Output of a DFT surrogate for possibly hypothetical materials.

crystal  method  remark  n-type Schottky barrier [eV]
ZrCr2/c-BN(001) interface  ML-r²SCAN with HSE06 band edges  this method failed a lab check  3.4